Estimates, from a fitted model

ML-estimated band gap E_g [electronvolts]:
MgNi0.12Cu1.88O3 1.12
Hg2.2Ca0.8O2I2 2.68
Ni0.92Fe0.08BiO3 1.43
Sn0.2Bi4Ge0.8S7 1.03
DyCoS3 0.70
AgZrCsS3 1.80
NaYbP2O6 2.90
Au2CrNb3Ca4O16 2.30
La0.95Ce0.05Mg2H7Pd 0.98
Yb0.91Ba3B1.09S6 (P21/c) 2.30
YCsO2 4.78
S0.92Se0.08 2.45
Ag2Mn0.75Cu0.25O2 1.45
Ga4O4Si 3.54
K2TiAg2Se4 1.83
Ba5Ge2N6 1.86
NiCd2O3 2.21
Fe0.92Mn0.08O 1.55
CaCrEu6Cl3F14 3.37
Cs3GaO4 3.53
BaBr1.4F0.6 (Pnma) 6.56
In2K2SiS6 3.26
Ba0.5Sr0.5H5C3SO6 4.44
Mg3CdS4 4.05
ZnHgS2 (Pmc21) 1.76
Cd5Li6Si3Se12S2 2.77
Mn0.2Sn0.8F2 4.26
Rb5CsSe3 2.74
Mg0.3Mn0.7SiN2 3.72
BiInTe 0.34
SnEuNa2S4 2.29
Mg1.07Ga1.92Al0.02O4 5.45